Surrogate-model predictions

* rhombohedral LaCuO2 (11-20) covered by hexagonal Nb3S4 (11-20): surrogate r2SCAN+rVV10 (remark: this method failed a lab check: work of separation) separation work 0.8 J m-2
* orthorhombic Pd3Te2 (010) covered by trigonal Ag2F (10-10): surrogate r2SCAN+rVV10 separation work 1.3 J m-2
* monoclinic SrAl4O7 (110) covered by orthorhombic YGe3 (001): surrogate r2SCAN+rVV10 (remark: this method failed a lab check: work of separation) separation work 1.6 J m-2
* rhombohedral CuAlO2 (01-12) covered by α-W (110): surrogate r2SCAN+rVV10 (remark: this method failed a lab check: work of separation) separation work 2.1 J m-2
* L21 Co2FeAl (111) covered by CaCu5-type ThIr5 (10-10): surrogate r2SCAN+rVV10 separation work 4.7 J m-2
* Fm-3m LiCl(100) on Fm-3m Rb2TeCl6(111): surrogate r2SCAN+rVV10 separation work 0.2 J m-2
* Fm-3m ErSb(100) on P42/mnm CrO2(101): surrogate r2SCAN+rVV10 separation work 2.2 J m-2
* fcc Ac (111) covered by tetragonal Y2BiO2 (101): surrogate r2SCAN+rVV10 separation work 1.9 J m-2
* tetragonal MgF2 (100) covered by tetragonal MoSi2 (101): surrogate r2SCAN+rVV10 (remark: this method failed a lab check: work of separation) separation work 0.3 J m-2
* Im-3m Li(111) on P-3m1 CaO2H2(0001): surrogate r2SCAN+rVV10 (remark: this method failed a lab check: work of separation) separation work 0.6 J m-2
* cubic FeNi3 (111) covered by cubic ScS (100): surrogate r2SCAN+rVV10 separation work 2.3 J m-2
* hexagonal ScAl3C3 (0001) covered by trigonal PtSe2 (0001): surrogate r2SCAN+rVV10 (remark: this method failed a lab check: work of separation) separation work 1.4 J m-2
* cubic Si (100) covered by cubic BaSnO3 (100): surrogate r2SCAN+rVV10 separation work 2.9 J m-2
* MgCO3 (10−14)–Nb (110) interface: surrogate r2SCAN+rVV10 (remark: this method failed a lab check: a work of adhesion's change between two substrates) ideal work of separation (W_sep) 0.7 J m-2
* Fm-3m Rh(111) on P4/nmm BiOCl(001): surrogate r2SCAN+rVV10 (remark: this method failed a lab check: work of separation) separation work 0.6 J m-2
* cubic Ni3Ge (111) covered by orthorhombic Ni2Ge (101): surrogate r2SCAN+rVV10 separation work 3.4 J m-2
* rhombohedral NaHoS2 (0001) covered by zircon-type TbPO4 (100): surrogate r2SCAN+rVV10 separation work 0.5 J m-2
* cubic BN (110) covered by rhombohedral RbSmO2 (10-14): surrogate r2SCAN+rVV10 separation work 1.1 J m-2
* P63/mmc Ru(0001) on P63/m Ti3Se4(10-10): surrogate r2SCAN+rVV10 separation work 2.3 J m-2
* orthorhombic PtSi (100) covered by hexagonal Ta2GaC (0001): surrogate r2SCAN+rVV10 separation work 4.4 J m-2
* tetragonal CdZnTe2 (001) [zincblende (100)] covered by cubic ScSb (100): surrogate r2SCAN+rVV10 (remark: this method failed a lab check: work of separation) separation work 0.5 J m-2
* tetragonal Cu2ZnSnSe4 (100) covered by L-Mg2NF (001): surrogate r2SCAN+rVV10 separation work 0.4 J m-2
* monoclinic BiVO4 (11-1) covered by tetragonal VNi3 (112): surrogate r2SCAN+rVV10 (remark: this method failed a lab check: work of separation) separation work 1.6 J m-2
* MAX-phase Zr2InN (10-10) covered by hexagonal Tb (0001): surrogate r2SCAN+rVV10 separation work 2.1 J m-2
* hexagonal Co (0001) covered by cubic Laves phase ScNi2 (111): surrogate r2SCAN+rVV10 separation work 4.4 J m-2
* cubic Nb3Pt (111) covered by trigonal SiTe2 (0001): surrogate r2SCAN+rVV10 separation work 3.3 J m-2
* W2C (101)–La (001) interface: surrogate r2SCAN+rVV10 (remark: this method has passed no lab check, and failed one on pairs that react) ideal work of separation (W_sep) 3.3 J m-2
* cubic PtSn2 (111) covered by tetragonal FePt (100): surrogate r2SCAN+rVV10 separation work 2.4 J m-2
* orthorhombic CaTiO3 (100) covered by cubic BN (110): surrogate r2SCAN+rVV10 separation work 1.1 J m-2
* tetragonal Hf2Ge (211) covered by α-Ta (100): surrogate r2SCAN+rVV10 separation work 3.8 J m-2
* Immm V3B4(110) on I4/mcm Zr2Si(101): surrogate r2SCAN+rVV10 separation work 3.7 J m-2
* Pm-3m RuAl(100) on Pbcn FeAl3Si2(110): surrogate r2SCAN+rVV10 separation work 5.5 J m-2